# ML-estimated enthalpy of formation ΔH_f of stannite SnFeCu₂Te₄: -0.19 eV/atom